Machine-learning estimates, not calculations

A Ga–As defect pair (Ga<sub>P</sub>–As<sub>P</sub>) in InP (indium monophosphide) was studied in surrogate hybrid DFT (HSE06) (remark: shallow levels aren't counted), where its donor level (1+/0) above E<sub>v</sub> equals 0.54 eV.